Machine-learning estimates, not calculations

formula; space group; system; functional; remark; result
monoclinic ZrO2; P21/c; 1NN complex of Zn substituting for Zr with one Cu atom in an interstitial position; estimated HSE06; shallow levels aren't counted; -1/-3 charge-state transition energy above the VBM 5.02 eV
Ge-I; -; Sb on Ge's site next to interstitial Cl; estimated HSE06; shallow levels aren't counted; transition level above valence band (+1/0) 0.41 eV
Si-I; -; complex of one F atom in place of a host Si atom and interstitial Cu at nearest-neighbour separation; ML-predicted HSE06; shallow levels aren't counted; thermodynamic charge transition level (+1/0) from the valence band 0.43 eV
wurtzite GaN; -; In_Ga-Na_Ga pair; ML-HSE06; shallow levels aren't counted; ε(-1/-2) above the valence band maximum 1.14 eV
4H-SiC; -; Sc_Si-Be_i complex; ML-estimated HSE06; shallow levels aren't counted; +1/-1 thermodynamic level (from VBM) 2.7 eV
α-quartz SiO2; -; extra Fe atom between lattice sites in the first coordination shell of interstitial Cu; ML-HSE06; shallow levels aren't counted; +4/+3 thermodynamic level (from VBM) 0.32 eV
monoclinic HfO2; P21/c; complex of Ca at a Hf site and substitutional Ca on the Hf sublattice; surrogate HSE06; shallow levels aren't counted; -2/-4 level relative to the VBM 2.04 eV
corundum (Al2O3); -; Ca at an Al site next to substitutional Sc on the Al sublattice; surrogate HSE06; shallow levels aren't counted; 0/-1 charge-state transition energy above the VBM 1.14 eV
molybdenite (MoS2); P63/mmc; S vacancy beside Sc in place of one Mo atom; ML-HSE06; shallow levels aren't counted; ε(-1/-2) referenced to the valence band edge 0.55 eV
monoclinic Ga2O3; -; nearest-neighbor pair of a F interstitial and P on the O site; ML-estimated HSE06; shallow levels aren't counted; transition level above valence band (+2/0) 2.18 eV
cubic In2O3; -; Y_In-F_i complex; ML-predicted HSE06; shallow levels aren't counted; thermodynamic +1/0 level above the valence band 0.16 eV
B4 ZnO; -; Mg substituting for Zn in the first coordination shell of one Fe atom in place of a host Zn atom; surrogate HSE06; shallow levels aren't counted; location of ε(+2/+1) above the valence band edge 0.04 eV